These calculated values have been blurred a little, so none is exact

At the approximate HSE06 level, Lu on Hf's site next to a vacancy of O in baddeleyite-type HfO2 shows a binding energy for all-neutral constituents of 3.69 eV.